Machine-learning estimates, not calculations

Crystal  System  Functional  Result
polar orthorhombic HfO2  nearest-neighbour configuration of an interstitial Be atom and the P_Hf substitutional defect  surrogate HSE06  binding energy (positive if they attract) (between neutral defects) 2.11 eV
alpha-GaN  Sc on Ga's site next to interstitial Na  estimated HSE06  Fermi-level-dependent binding energy at the conduction band's bottom 0.11 eV